Machine-learning estimates, not calculations

## Fd-3m Bi2Ir2O7(111) on P4/mmm FePt(101)
ML-predicted r2SCAN+rVV10 results
work of separation: 2.1 J/m²

## P-6m2 tantalum nitride (11-20) on a R-3c tellurium trioxide (0001) substrate
ML-predicted r2SCAN+rVV10 results
remark: this method failed a lab check: work of separation
work of separation: 6.7 J/m²

## Cmcm titanium disilicide (010) on a Fm-3m cobalt disilicide (110) substrate
ML-predicted r2SCAN+rVV10 results
work of separation: 3.4 J/m²

## P4_2/mnm molybdenum dioxide (101) on an Immm cesium peroxide (011) substrate
ML-predicted r2SCAN+rVV10 results
remark: this method failed a lab check: work of separation
work of separation: 0.5 J/m²